* LaZn3Al2 [No. 65]: ML-r2SCAN electrical resistivity at 300 K 20.7 micro-ohm cm
* InxAl1−xAs (x = 0.5625)/AlxGa1−xAs (x = 0.9375) heterostructure (substrate: In0.375Al0.625As(001)): ML-HSE06 + spin-orbit coupling (remark: this method failed a lab check) valence band discontinuity ΔE_v (positive if higher in In0.5625Al0.4375As) 0.22 eV
* CaSi2P2O10 [P-1]: ML-r2SCAN effective mass (holes) 4.4 mₑ
* P2O3 [No. 14]: ML-r2SCAN+rVV10 κ_L (avg., isotopically pure, 300 K, r2SCAN-BTE) 3.00 W/m-K
* Th3OsSe2 [No. 12]: ML-r2SCAN shear elastic modulus 37.3 GPa
* Cu2SiS3 [No. 36], Sb(S) center, growth conditions most conducive to defect formation: ML-r2SCAN with HSE06 band edges (remark: further charges may be stable) formation energy ΔE_f with the Fermi level at the center of the bandgap 1.09 eV
* Zr3O(0001)/AlSb(110) interface: ML-r2SCAN+rVV10 with HSE06 band edges (remark: this method failed a lab check) n-type Schottky barrier 0.85 eV
* ZnGa2SeS3 [P2/m]: ML-HSE06 estimated energy band gap 2.63 eV
* Co6Te16Ir2Pd3Pt [No. 99]: ML-r2SCAN bulk modulus B_0 72 GPa
* GaAs0.125Sb0.875/Al0.3125Ga0.6875P0.6875Sb0.3125 on InP(110): ML-HSE06 + spin-orbit coupling (remark: this method failed a lab check) valence band discontinuity ΔE_v (positive if higher in GaAs0.125Sb0.875) 0.65 eV
* R-3m PtCoO2(01-12) on Fddd Sc2S3(001): ML-r2SCAN+rVV10 with HSE06 band edges (remark: this method failed a lab check) n-type Schottky barrier 0.65 eV
* BiCdRb2O6 [No. 9]: ML-r2SCAN ΔE_f -1.04 eV atom⁻¹
* a-(La2O3)0.299(SiO2)0.584(PbO)0.117: ML-r2SCAN+rVV10 (remark: a learned potential made the glass) elastic modulus (E) 70 GPa
* AgP10 [P-1], (100) surface, from the bulk band edges: ML-HSE06 valence band maximum below the vacuum level 5.34 eV
* monolayer Sb2Te3 supported on TiSe2: ML-r2SCAN+rVV10 unrelaxed work of separation W_sep 0.27 J/m2
* β-AlxIn1−xGaO3 (x = 0.75)/β-Al1.5In0.25Ga0.25O3 heterostructure (substrate: β-Al0.5Ga1.5O3(−201)): an ML model of a dielectric-dependent hybrid + spin-orbit coupling (remark: this method failed a lab check) valence band discontinuity ΔE_v (positive if higher in β-Al0.75In0.25GaO3) 0.24 eV
* Zn7Sb4As3 [No. 65]: ML-r2SCAN+rVV10, quasi-harmonic to first order direction-averaged linear expansion coefficient α_L(300 K) computed with the r2SCAN functional 13.4 ×10⁻⁶ K⁻¹
* a-(SnO2)0.804(Ga2O3)0.087(ZnO)0.109: ML-r2SCAN+rVV10 (remark: a learned potential made the glass) elastic modulus (E) 127 GPa
* LaIn7Al24P32 [P-43m], interstitial Zn: an ML model of the study of a defect (r2SCAN, against HSE06's band edges) (remark: further charges may be stable) defect formation enthalpy at mid-gap E_F under the growth conditions most favourable to the defect 1.77 eV
* CsKHfO3 [No. 2]: ML-r2SCAN ε(0) 10.0
* Si(001)–ScH2 interface, with Au segregated at the interface: ML-r2SCAN with HSE06 band edges (remark: this method failed a lab check) n-type Schottky barrier 0.24 eV
* LaNd6GdO12 [No. 3], (010) slab: ML-r2SCAN (remark: 4f levels left out) valence band maximum below the vacuum level 4.30 eV
* monolayer GeSe supported on Fe(110): ML-r2SCAN+rVV10 with HSE06 band edges (remark: this method failed a lab check) n-type Schottky barrier 1.00 eV
* FrEu3F10 [No. 225], temp. 300 K: ML-r2SCAN lattice contribution to thermal conductivity in the isotopically pure limit 2.11 W/m-K